{"formula": "Pd6 Sc1 Zn1", "sg": "P4/mmm, No. 123", "xc": "ML-r2SCAN", "elastic shear modulus [GPa]": 46}
{"formula": "Ru", "sg": "P63/mmc", "case": "dilute Se solute", "xc": "ML-r2SCAN", "dissolution energy from the elemental solute [eV]": 1.9}
{"formula": "Co4 Hf1 Mg2 Sc1", "sg": "P4/mmm, No. 123", "xc": "ML-r2SCAN", "estimated band gap E_g [eV]": 0.0}
{"formula": "KNbO3/Sr0.5Ca0.5Zr0.5Hf0.5O3 heterojunction, coherently strained to (001)-oriented SrSnO3", "xc": "an ML model of a dielectric-dependent hybrid+SOC", "remark": "this method failed a lab check", "conduction band offset ΔE_c (positive if lower in KNbO3) [eV]": 2.8}
{"formula": "hexagonal K2MnF6", "case": "migration of the F interstitial, ion charge: -1, path: the easiest", "xc": "ML-r2SCAN on a learned potential's paths", "diffusion barrier [eV]": 0.3}
{"formula": "Mg1 Sb3 Te2", "sg": "P-3m1, No. 164", "case": "(01-13)-oriented surface", "xc": "ML-RPBE", "RPBE adsorption energy of H [eV]": 0.2}
{"formula": "C2 S6 Si1", "sg": "C2/m, No. 12", "case": "vacancy on the S sublattice", "xc": "ML-HSE06", "remark": "further charges may be stable", "donor level (+/0) above E_v [eV]": 0.4}
{"formula": "Na2USnTe4", "sg": "P2/m", "xc": "ML-r2SCAN+rVV10", "hole eff. mass [m₀]": 0.9}
{"formula": "O3 Sc2", "sg": "C2/c, No. 15", "case": "neutral vacancy on the Sc sublattice, at the Sc-rich extreme", "xc": "ML-r2SCAN+U", "E_form [eV]": 13.3}
{"formula": "Y4Al4Zn4Fe3", "sg": "P63mc", "xc": "ML-r2SCAN", "heat of formation [eV per atom]": -0.3}
{"formula": "TiC(100) on ThP(100), fit 2", "xc": "ML-r2SCAN+rVV10", "remark": "this method failed a lab check", "W_sep [J m-2]": 1.7}
{"formula": "amorphous Ga9Si5Sb66S20", "xc": "ML-r2SCAN+D3", "remark": "a learned potential made the glass", "formation energy per atom [eV per atom]": -0.1}
{"formula": "Ge(110) on BaCu4S3(011)", "xc": "ML-r2SCAN+rVV10", "remark": "this method failed a lab check", "W_sep [J m-2]": 1.2}
{"formula": "amorphous Al0.9Hf0.1O1.55 on InP", "xc": "ML-r2SCAN with hybrid band edges", "remark": "a learned potential made the glass; this method failed a lab check", "conduction-band offset ΔE_c (Al0.9Hf0.1O1.55 relative to InP) [eV]": 2.9}
{"formula": "Zr2RuPdBi2", "sg": "I-42d", "xc": "ML-r2SCAN", "remark": "without LO-TO splitting", "highest optical phonon frequency at Γ [1/cm]": 206}
{"formula": "Sn(101)/LaSF(101) stack, fit 3", "xc": "ML-r2SCAN+rVV10 with HSE06 band edges", "remark": "this method failed a lab check", "electron barrier height [eV]": 0.1}
{"formula": "Ag8 Ga7 Mn1 O16", "sg": "R-3m, No. 166", "case": "(01-15)-oriented surface", "xc": "ML-r2SCAN", "surface energy per unit area [J m-2]": 1.0}
{"formula": "Al", "case": "dilute limit of Ni doping", "xc": "ML-r2SCAN", "dissolution energy from the elemental solute [eV]": -0.9}
{"formula": "Mo3 O12 Ti1 Zr2", "sg": "I41md, No. 109", "xc": "ML-r2SCAN", "static dielectric constant κ": 54}
{"formula": "3R-CuCrO2", "case": "Cr on the Cu site", "xc": "ML-r2SCAN with HSE06 band edges", "remark": "further charges may be stable", "donor level (+/0) above E_v [eV]": 1.4}
{"formula": "NpSe2I2", "sg": "C2/m", "case": "(100) surface", "xc": "ML-r2SCAN+rVV10", "surface energy per unit area [J m-2]": 0.1}
{"formula": "B25Hf64P5Si6 amorphous alloy", "xc": "ML-r2SCAN", "remark": "a learned potential made the glass", "dens. [g cm⁻³]": 12.1}
{"formula": "monolayer WSe2 in contact with TaS2", "xc": "ML-r2SCAN+rVV10", "work of adhesion W_adh for rigid separation [J m-2]": 0.4}
{"formula": "amorphous Ti0.6Be0.4O1.6 on monolayer MoSe2", "xc": "ML-r2SCAN with hybrid band edges", "remark": "a learned potential made the glass; this method failed a lab check", "conduction-band offset ΔE_c (Ti0.6Be0.4O1.6 relative to MoSe2) [eV]": 0.5}
{"formula": "monolayer ZrSe2 on Ti2CCl2", "xc": "ML-r2SCAN+rVV10", "work of adhesion W_adh for rigid separation [J m-2]": 0.2}
{"formula": "Pd1 Pt1 Ti1", "sg": "P4/nmm, No. 129", "xc": "ML-r2SCAN", "unscreened plasma frequency [eV]": 4.1}
{"formula": "H40 P2 Te26", "sg": "P-1, No. 2", "xc": "ML-r2SCAN+rVV10", "B_0 [GPa]": 12}
{"formula": "Hf4N5", "sg": "P321", "case": "(21-31) surface", "xc": "ML-PBEsol", "surface energy per unit area [J m-2]": 1.7}
{"formula": "a-Ge51S16Se33", "xc": "ML-r2SCAN with HSE06's shift", "remark": "a learned potential made the glass; this method failed a lab check", "estimated optical gap E_opt from Tauc extrapolation [eV]": 0.8}
{"formula": "Y3ScO6", "sg": "Ia-3", "case": "P on O's site", "xc": "an ML model of the study of a defect (r2SCAN, against HSE06's band edges)", "remark": "further charges may be stable", "defect formation energy E_f (E_F at midgap, most favorable chemical potentials) [eV]": 3.0}
{"formula": "film of Rh(111) on NiSi2(111)", "xc": "ML-r2SCAN+rVV10", "remark": "this method failed a lab check", "W_sep [J m-2]": 4.3}
{"formula": "fcc Ga", "case": "dilute limit of Cr doping", "xc": "ML-r2SCAN", "dissolution energy from the elemental solute [eV]": 0.1}